Estimated by a model fitted to DFT

{"formula": "WC-type MoP (10-11) on hexagonal HfB2 (11-20)", "xc": "ML-estimated r²SCAN+rVV10", "W_sep [J/m2]": 3.7}
{"formula": "R3c BiAlO3(11-20) on P63/mmc LiO(11-20)", "xc": "ML-estimated r²SCAN+rVV10", "W_sep [J/m2]": 1.6}